Estimates, from a fitted model

For each compound: ML-estimated fundamental band gap [eV]; ML-estimated enthalpy of formation ΔH_f [eV/atom]
Ba₂Sn₀.₉Ge₀.₁S₄: 2.61 -1.67
Sc2.04Te1.8S1.2: 0.86 -1.71
Si₂Na₃HoSe₇: 2.54 -1.20
SbSRu: 0.95 -0.47
AgSbV₂S₆: 0.86 -0.63
SnBaB₃N₅: 2.90 -0.99
SnBeLi₂S₄: 3.14 -1.09
EuSe₀.₉₅S₀.₀₅: 2.12 -2.33
double perovskite TiMgSm₂O₆: 3.76 -3.57
EuMn₂Sb₁.₈₄Bi₀.₁₆: 0.38 -0.59
Cu2GeSe0.79S2.21: 1.50 -0.36
FeSe₀.₉₆Te₀.₀₄: 0.79 -0.35
InTl0.2Na0.8Te2 (R-3m): 1.34 -0.62
GeIn₆Si₂O₉: 2.43 -1.93
InGdSr₂Se₅: 2.26 -1.79
HoTl₃Br₆: 3.19 -1.38
Fe₀.₀₄Os₀.₉₆Sb₂: 0.22 -0.06
Al₀.₅₂Ga₀.₄₈N: 4.59 -1.22
NbLaSr₂O₆: 3.99 -3.34
WMoZn₂O₇ (P2₁): 2.54 -2.03
Eu3Ag2Ge2Se7.8S0.2: 1.99 -1.12
Cu4P2Br3: 1.98 -0.38
TmMoIO4: 2.02 -2.49
SrSbCuS₃: 1.78 -1.01
Te0.08S1.92Mo: 1.74 -0.94
Sr₀.₅Ca₁.₅MgMoO₆: 2.85 -2.89
BaOSNCl: 4.41 -1.60
AuMgF₅: 3.57 -2.22
Ag₁₂P₄Se₁₃: 1.95 -0.16
Be3P2 (Ia-3): 1.51 -0.48
Li2CaPtO4 (P2/m): 2.29 -1.99
NaP2O5: 7.03 -2.42